Machine-learning estimates, not calculations

Q: What does ML-HSE06 give for F on O's site next to Li on Hf's site in monoclinic HfO2 (P21/c)?
A: The pairing energy (F_O¹⁺ + Li_Hf⁰ -> (F_O–Li_Hf)¹⁺, energy released on pairing) is 0.63 eV.

Q: What does ML-estimated HSE06 give for Ag on Zn's site next to Na on Ga's site in InGaZnO4 (P2/m) (an ordered alloy)?
A: The pairing energy (neutral defects, energy released on pairing) is 0.41 eV.

Q: What does ML-predicted HSE06 give for a Cl–Na defect pair (Clᵢ–Naᵢ) in zinc-blende GaAs?
A: The pairing energy (Clᵢ¹⁺ + Naᵢ¹⁺ -> (Clᵢ–Naᵢ)²⁺, energy released on pairing) is 0 eV.

Task: estimate the surrogate HSE06 result for an Ag–Co defect pair (Ag_C–Coᵢ) in 4H-SiC.
Answer: pairing energy (Fermi level at the valence band maximum, energy released on pairing) -0.17 eV

Q: What does ML-predicted HSE06 give for a W–Li defect pair (W_Si–Liᵢ) in sinoite (Si₂N₂O)?
A: The pairing energy (W_Si⁰ + Liᵢ¹⁺ -> (W_Si–Liᵢ)¹⁺, energy released on pairing) is 0.43 eV.

Q: What does ML-predicted HSE06 give for a Hf–Sc defect pair (Hf_Mo–Sc_Mo) in molybdenite (MoS₂) (#194)?
A: The pairing energy (Hf_Mo⁰ + Sc_Mo¹⁻ -> (Hf_Mo–Sc_Mo)¹⁻, energy released on pairing) is 0.22 eV.

Q: What does ML-estimated HSE06 give for a S–P defect pair (S_P–Pᵢ) in zinc-blende InP (#216)?
A: The pairing energy (Fermi level at the conduction band minimum, energy released on pairing) is 0.79 eV.

Q: What does ML-estimated HSE06 give for Ca on Al's site next to Ca on Al's site in θ-Al2O3 (C2/m)?
A: The pairing energy (Ca_Al¹⁻ + Ca_Al¹⁻ -> (Ca_Al–Ca_Al)²⁻, energy released on pairing) is -0.52 eV.

Q: What does ML-predicted HSE06 give for a Na–Si defect pair (Na_Si–Siᵢ) in diamond cubic Si (#227)?
A: The pairing energy (neutral defects, energy released on pairing) is 3.09 eV.

Q: What does estimated HSE06 give for a Ca–Cl defect pair (Ca_In–Cl_O) in bixbyite In₂O₃?
A: The pairing energy (neutral defects, energy released on pairing) is 2.59 eV.

Task: estimate the estimated HSE06 result for a Hf–In defect pair (Hf_O–In_Zr) in ordered Hf₀.₅Zr₀.₅O₂ (#7) (ordered alloy phase).
Answer: pairing energy (Fermi level at the conduction band minimum, energy released on pairing) 0.62 eV

Task: estimate the ML-predicted HSE06 result for a B–Cl defect pair (B_Zr–Cl_O) in baddeleyite (ZrO₂).
Answer: pairing energy (neutral defects, energy released on pairing) 5.93 eV